Machine-learning estimates (not simulated directly)

With ML-r2SCAN+rVV10 with HSE06 band edges, we obtain for monolayer SnO on Mo(110) (remark: this method failed a lab check) a φ_Bn of 1.77 eV.

Calculations on the MoSi2(110)/single-layer HfS2 junction with ML-r2SCAN+rVV10 with HSE06 band edges (remark: this method failed a lab check) yield a φ_Bn of 0.27 eV.

With ML-r2SCAN+rVV10 with HSE06 band edges, we obtain for the Nb(100)/single-layer PdS2 junction (remark: this method failed a lab check) a φ_Bn of 1.39 eV.

With ML-r2SCAN+rVV10 with HSE06 band edges, we obtain for the Ta(100)/single-layer WSSe (S side down) junction (remark: this method failed a lab check) a φ_Bn of 0.71 eV.

With ML-r2SCAN+rVV10 with HSE06 band edges, we obtain for monolayer Bi2Se3 on 1T-TaSe2 (remark: this method failed a lab check) a φ_Bn of -0.38 eV.

With ML-r2SCAN+rVV10 with HSE06 band edges, we obtain for monolayer BiOCl on RuO2(110) (remark: this method failed a lab check) a φ_Bn of 0.52 eV.

With ML-r2SCAN+rVV10 with HSE06 band edges, we obtain for the Bi(01-12)/single-layer ZrS2 junction (remark: this method failed a lab check) a φ_Bn of 0.29 eV.

Calculations on the TaSe2/single-layer MoTe2 junction with ML-r2SCAN+rVV10 with HSE06 band edges (remark: this method failed a lab check) yield a φ_Bn of 1.37 eV.

With ML-r2SCAN+rVV10 with HSE06 band edges, we obtain for the Fe(110)/single-layer HfS2 junction (remark: this method failed a lab check) a φ_Bn of 0.35 eV.

With ML-r2SCAN+rVV10 with HSE06 band edges, we obtain for the Y(0001)/single-layer BiOI junction (remark: this method failed a lab check) a φ_Bn of -0.76 eV.

With ML-r2SCAN+rVV10 with HSE06 band edges, we obtain for the TaN(110)/single-layer HfSe2 junction (remark: this method failed a lab check) a φ_Bn of 0.14 eV.

With ML-r2SCAN+rVV10 with HSE06 band edges, we obtain for the Pd(111)/single-layer α-In2Se3 (octahedral In down) junction (remark: this method failed a lab check) a φ_Bn of -0.20 eV.

Calculations on the Ru(10-10)/single-layer ZrNCl junction with ML-r2SCAN+rVV10 with HSE06 band edges (remark: this method failed a lab check) yield a φ_Bn of 0.09 eV.

Calculations on monolayer WSi2N4 on TaC(100) with ML-r2SCAN+rVV10 with HSE06 band edges (remark: this method failed a lab check) yield a φ_Bn of 0.39 eV.

Calculations on the In(101)/single-layer h-BN junction with ML-r2SCAN+rVV10 with HSE06 band edges (remark: this method failed a lab check) yield a φ_Bn of 2.52 eV.

With ML-r2SCAN+rVV10 with HSE06 band edges, we obtain for the Cu(111)/single-layer WS2 junction (remark: this method failed a lab check) a φ_Bn of 0.56 eV.